Surrogate-model predictions

RhTe(10-11) (P6_3/mmc)/GaP(110) (F-43m) interface by ML-estimated r²SCAN+rVV10 (remark: this method failed a lab check: work of separation) => work of separation 1.36 J/m²
Sn(110) (I4_1/amd)/Sr(0001) (P6_3/mmc) interface by ML-estimated r²SCAN+rVV10 => work of separation 1.82 J/m²
BiTaO4(110) (Pnna)/GaN(10-10) (P6_3mc) interface by ML-estimated r²SCAN+rVV10 => work of separation 1.46 J/m²
Cmcm FeAl6(111) on Fm-3m Yb(111) by ML-estimated r²SCAN+rVV10 => work of separation 2.1 J/m²